Predictions of a model fitted to DFT (not first-principles results)

ML-r2SCAN+rVV10 predicts that Ac4GaTe2Se (P2/m) has a highest plasma frequency of 2.93 eV.
ML-r2SCAN predicts that Cu₄F₂Ge (I4/mmm) has a unscreened plasma energy of free electrons of 3.84 eV.
ML-r2SCAN predicts that Co₄Ni₅Ru₄₉ (Cm) has a spin polarisation of current of -4 %.
ML-r2SCAN gives AlCu₂Na₂Se₆ (P-1) a distance to the next valence band of its spin of 0.102 eV.
ML-r2SCAN gives InTa2Te2 (Cmmm) a volume of 25.7 Å³/atom.
ML-r2SCAN predicts that Zr2As2SeS (Imm2) has an interband ε2 (0.75 eV) of 14.4.
ML-r2SCAN shifted to the HSE06 gap gives MoO₆Sr₃ (P2₁/c) a direct absorption at 589 nm of 0.0 per μm.
ML-r2SCAN gives I₃KNa₂O₁₈Sr₆ (P-1) a refractive index of 1.78.